# A fitted model's guesses for possibly hypothetical materials (not first-principles results)

ML-r2SCAN predicts that a-Mo-Si-Zr (5 at.% Si and 4 at.% Zr, balance Mo) (remark: a learned potential made the glass) has a mass density of 9.5 g cm⁻³.
ML-r²SCAN+rVV10 predicts that Fm-3m CdO(100) on Pa-3 MgSe2(100) (remark: this method failed a lab check) has an interfacial work of separation of 0.6 J m⁻².
ML-r²SCAN on a learned potential's paths predicts that Mo vacancy (V_Mo) diffusion in Ge3Mo5 (I4/mcm, no. 140) (path: the easiest) has a diffusion energy barrier of 2.0 eV.
ML-r²SCAN+rVV10 with HSE06 band edges gives Cd_i in CdTe (P6_3mc, no. 186) (remark: further charges may be stable) a (+/0) defect level above the top of the valence band of 1.2 eV.
ML-r²SCAN with hybrid band edges predicts that an a-Ga0.5Ti0.5O1.27N0.32/4H-SiC stack (remark: a learned potential made the glass; this method failed a lab check) has a conduction band offset (CBO, the insulator minus the semiconductor) of -0.3 eV.
an ML model of a dielectric-dependent hybrid+SOC predicts that the LaGaO3/SrZrO3 interface grown on LaScO3(001) (remark: this method failed a lab check) has a valence band lineup (first layer measured from the second layer) of 0.6 eV.
an ML model of a dielectric-dependent hybrid+SOC predicts that the β-AlInxGa1−xO3 (x = 0.5)/β-AlxIn1−xGaO3 (x = 0.5) interface grown on β-Al0.75In0.5Ga0.75O3(001) (remark: this method failed a lab check) has a conduction band lineup (second layer measured from the first layer) of -0.1 eV.
ML-r2SCAN gives VIr3 on Cd2SeTe(001) an interfacial energy of 1.5 J m⁻².
ML-HSE06+SOC gives Si0.15625Ge0.84375/Hg0.3125Zn0.6875S0.0625Se0.9375 on GaAs(110) (remark: this method failed a lab check) a conduction band lineup (second layer measured from the first layer) of -0.4 eV.
ML-r2SCAN gives BaMg2O7SiSn (P-1, no. 2) (calculated at 300 K) an isotopically pure lattice thermal conductivity of 2.8 W/m-K.
an ML model of a learned potential gives non-crystalline S-As-Si (13 at.% As and 11 at.% Si, balance S) a mass density of 2.1 g cm⁻³.
ML-r²SCAN+rVV10 predicts that monolayer GeS on NiTe2 has an ideal work of separation (unrelaxed) of 0.4 J m⁻².
ML-r²SCAN+rVV10 predicts that N and O on each other's sites in C10H12Cl2CaN4O2 (P-1) (charge: 0) has a formation energy of a close antisite pair of 2.4 eV.
ML-r²SCAN with hybrid band edges predicts that amorphous Mg0.9La0.1O0.64N0.27 on In2AsP (remark: a learned potential made the glass; this method failed a lab check) has a conduction band offset (CBO, the insulator minus the semiconductor) of 1.6 eV.
ML-r²SCAN with HSE06 band edges predicts that V5Si3/4H-SiC (000-1) (remark: this method failed a lab check) has a ΦBn of 1.5 eV.
ML-r2SCAN gives SrZnGa3 (I4mm) a predicted energy gap of 0.0 eV.
ML-r²SCAN+rVV10 with HSE06 band edges gives a Bi (0001) coating on fluorite-structured ThO2 (110) a ΦBn of 4.3 eV.
ML-r2SCAN predicts that Ag2Bi2O6Pd (C2/m, no. 12) has a hole effective mass of 1.7 mₑ.
ML-r²SCAN+rVV10 predicts that Fe2MnO4(012) (Fmmm, no. 69) has an ionization energy of 4.9 eV.
ML-r²SCAN with hybrid band edges predicts that an a-Ca0.6Ta0.4O1.6/InAs stack (remark: a learned potential made the glass; this method failed a lab check) has a conduction band offset (CBO, the insulator minus the semiconductor) of 3.4 eV.
ML-r²SCAN+rVV10 with HSE06 band edges predicts that Al_Ti in La2O6RuTi (P2_1/c, no. 14) (remark: further charges may be stable) has a (0/−) defect level above the top of the valence band of 0.4 eV.
ML-PBEsol gives GeHg3Se5Y4 (I4/mmm, no. 139) a room-temperature resistivity of 38 μΩ cm.
ML-r²SCAN+U+rVV10 predicts that Cs2KMn2Br7 (P-1) has a hole effective mass of 7 mₑ.
ML-GW (G₀W₀@r²SCAN) predicts that C19H16ClNO (C2) has a predicted energy gap of 5.2 eV.